Approximate values: calculated results with some random noise added.

The valence band offset (TiNBr relative to WSe2) obtained with approximate r²SCAN+rVV10 with HSE06 band edges for a bilayer with WSe2 on top of TiNBr (remark: unreliable, as it has next to no gap; this method failed a lab check: barrier for holes) is about -2.08 eV.
Density functional theory with approximate r²SCAN+rVV10 with HSE06 band edges puts the valence band offset (BiI3 relative to SnS2) for a bilayer with SnS2 on top of BiI3 (remark: this method failed a lab check: barrier for holes) at about 0.7 eV.
For a bilayer with PdS2 on top of MoSe2 (remark: this method failed a lab check: barrier for holes), approximate r²SCAN+rVV10 with HSE06 band edges gives the valence band offset (MoSe2 relative to PdS2) as 0.38 eV.
In this work, the valence band offset (PbI2 relative to MgBr2) for a bilayer with MgBr2 on top of PbI2 (remark: this method failed a lab check: barrier for holes) at the approximate r²SCAN+rVV10 with HSE06 band edges level is 1.27 eV.
Q: What is the approximate r²SCAN+rVV10 with HSE06 band edges valence band offset (GeS relative to MgAl2Se4) for a bilayer with MgAl2Se4 on top of GeS (remark: this method failed a lab check: barrier for holes)? A: -0.17 eV.
Q: What is the approximate r²SCAN+rVV10 with HSE06 band edges valence band offset (GaSe relative to phosphorene) for phosphorene on GaSe (remark: this method failed a lab check: barrier for holes)? A: -1.49 eV.
With approximate r²SCAN+rVV10 with HSE06 band edges, the valence band offset (SnSe2 relative to In2Se3-tet) for In2Se3-tet on SnSe2 (remark: unreliable, as it has next to no gap; this method failed a lab check: barrier for holes) is about -0.8 eV.
In the case of GaS on phosphorene (remark: this method failed a lab check: barrier for holes), the valence band offset (phosphorene relative to GaS) from approximate r²SCAN+rVV10 with HSE06 band edges is about 1.42 eV.
The short answer is that the approximate r²SCAN+rVV10 with HSE06 band edges valence band offset (InSe relative to SnSe2) for SnSe2 on InSe (remark: this method failed a lab check: barrier for holes) is about 0.2 eV.
For a bilayer with PtSeTe on top of Mo0.5W0.5S2 (remark: this method failed a lab check: barrier for holes), the valence band offset (Mo0.5W0.5S2 relative to PtSeTe) expected from approximate r²SCAN+rVV10 with HSE06 band edges is about -0.7 eV.
Within the approximate r²SCAN+rVV10 with HSE06 band edges approximation, the valence band offset (GaTe relative to PtSe2) for a bilayer with PtSe2 on top of GaTe (remark: this method failed a lab check: barrier for holes) takes the value about -0.5 eV.
For the valence band offset (BiBrTe relative to ZrNI) for a bilayer with ZrNI on top of BiBrTe (remark: this method failed a lab check: barrier for holes), the approximate r²SCAN+rVV10 with HSE06 band edges value is -0.77 eV.
For a bilayer with MoSi2N4 on top of HfNI (remark: this method failed a lab check: barrier for holes), the approximate r²SCAN+rVV10 with HSE06 band edges valence band offset (HfNI relative to MoSi2N4) is 0.54 eV.
The approximate r²SCAN+rVV10 with HSE06 band edges value of the valence band offset (WSSe relative to MoSTe) for a bilayer with MoSTe on top of WSSe (remark: this method failed a lab check: barrier for holes) is -0.3 eV.
Method: approximate r²SCAN+rVV10 with HSE06 band edges; property: valence band offset (PtSeTe relative to GaGeTe); structure: a bilayer with GaGeTe on top of PtSeTe (remark: this method failed a lab check: barrier for holes); value: about 0.3 eV.
